Surrogate-model predictions

Formula & Functional & Interfacial work of separation [J/m²] \\
\hline
cubic Fe(110) grown on β-W(100) & ML-estimated r2SCAN+rVV10 & 5.36 \\
Fm-3m NdSe(100) on Cmcm ScGe(111) & ML-estimated r2SCAN+rVV10 & 1.32 \\